# ML estimates

| crystal | symmetry | system | method | remark | donor level (0/+) above E<sub>v</sub> [eV] |
|---|---|---|---|---|---|
| AgHgInSe3 | Cm | Sm on Ag's site | ML-hybrid DFT (HSE06) | further charges may be stable; 4f levels left out | 0.4 |
| Zr2N2Se | P63/mmc | Al on Zr's site | ML-hybrid DFT (HSE06) | further charges may be stable | 0.0 |